Estimated by a model fitted to DFT

With ML-estimated r²SCAN+rVV10, we obtain for Pt<sub>2</sub>B(10-10) with a Ti<sub>3</sub>Al(20-21) overlayer a work of separation (WoS) of 4.81 J/m². Calculations on Co<sub>2</sub>FeAl(111) with a ScB<sub>2</sub>(11-20) overlayer with ML-estimated r²SCAN+rVV10 yield a work of separation (WoS) of 4.12 J/m². With ML-estimated r²SCAN+rVV10, we obtain for Ta<sub>2</sub>N(0001) with a CoSi(100) overlayer a work of separation (WoS) of 4.86 J/m². Calculations on Ta<sub>3</sub>AlC<sub>2</sub>(0001) with a Mg(10-10) overlayer with ML-estimated r²SCAN+rVV10 yield a work of separation (WoS) of 3.31 J/m². With ML-estimated r²SCAN+rVV10, we obtain for SrH<sub>2</sub>(011) with a HoAs(100) overlayer (remark: this method failed a lab check: work of separation) a work of separation (WoS) of 0.86 J/m². With ML-estimated r²SCAN+rVV10, we obtain for NaCl(110) with a Pb<sub>2</sub>ZrTiO<sub>6</sub>(110) [perovskite (100)] overlayer a work of separation (WoS) of 0.8 J/m². Calculations on TiO<sub>2</sub>(112) [I4<sub>1</sub>/amd] with a Cu<sub>3</sub>NbS<sub>4</sub>(100) overlayer with ML-estimated r²SCAN+rVV10 yield a work of separation (WoS) of 0.54 J/m². With ML-estimated r²SCAN+rVV10, we obtain for BaNb<sub>4</sub>O<sub>6</sub>(100) with a CoGe<sub>2</sub>(110) overlayer a work of separation (WoS) of 2.74 J/m².